Estimates for ideal, clean interfaces

estimated r²SCAN+rVV10 predicts that TiSi2 (111) [Fddd]/tetragonal LaOF (001) (remark: this method failed a lab check: work of separation) has a W_sep of 0.7 J/m^2.
estimated r²SCAN+rVV10 gives the Ca (111)–B-terminated MgB2 (0001) interface (remark: this method has passed no lab check, and failed one on pairs that react) a W_sep of 3.53 J/m^2.
estimated r²SCAN+rVV10 predicts that Fm-3m Co2MnAl(111) on Pm-3m YbIn(111) has a W_sep of 3.05 J/m^2.
estimated r²SCAN+rVV10 gives tetragonal HfH2 (112)/cubic CdS (110) (remark: this method failed a lab check: work of separation) a W_sep of 1.44 J/m^2.
estimated r²SCAN+rVV10 gives tetragonal InGaAs2 (001) [zincblende (100)]/cubic BaZrO3 (100) a W_sep of 1.25 J/m^2.
estimated r²SCAN+rVV10 gives orthorhombic YCuS2 (100)/wurtz-stannite Cu2MgSiS4 (010) a W_sep of 0.77 J/m^2.
estimated r²SCAN+rVV10 gives Pm-3m SrHg(100) on R-3m B6O(0001) (remark: this method failed a lab check: work of separation) a W_sep of 2.17 J/m^2.
estimated r²SCAN+rVV10 gives cubic LaNi2 (100)/tetragonal Zr2Ni (101) a W_sep of 3.22 J/m^2.
estimated r²SCAN+rVV10 predicts that tetragonal Co2B (211)/trigonal TiTe2 (0001) has a W_sep of 1.31 J/m^2.
estimated r²SCAN+rVV10 predicts that α-Mg3Sb2 (0001)/cubic ScF3 (110) has a W_sep of 0.74 J/m^2.
estimated r²SCAN+rVV10 gives hexagonal Re (0001)/hexagonal InN (0001)B (remark: this method failed a lab check: work of separation) a W_sep of 3.53 J/m^2.
estimated r²SCAN+rVV10 gives hexagonal WN (10-10)/cubic KNiF3 (100) (remark: this method failed a lab check: work of separation) a W_sep of 1.14 J/m^2.
estimated r²SCAN+rVV10 predicts that marcasite-type NiSb2 (101)/orthorhombic CaCl2 (010) (remark: this method failed a lab check: work of separation) has a W_sep of 0.33 J/m^2.
estimated r²SCAN+rVV10 predicts that tetragonal BaTiO3 (100)/cubic IrP3 (100) has a W_sep of 1.13 J/m^2.
estimated r²SCAN+rVV10 predicts that the W (110)–BaF2 (111) interface (remark: this method failed a lab check: a work of adhesion's change between two substrates) has a W_sep of 0.73 J/m^2.
estimated r²SCAN+rVV10 predicts that P63/mmc NbSe2(0001) on F-43m InSb(111)B (remark: this method failed a lab check: work of separation) has a W_sep of 0.5 J/m^2.